The point defect V$_\text{Te}$ in Sr$_{5}$Ca$_{6}$Mg$_{4}$Te$_{15}$ (Immm) (optimal growth conditions for forming the defect) was studied in ML-r2SCAN+rVV10 with HSE06 band edges (remark: further charges may be stable), where its formation energy (E$_{F}$ = E$_{g}$/2) equals 0.94 eV.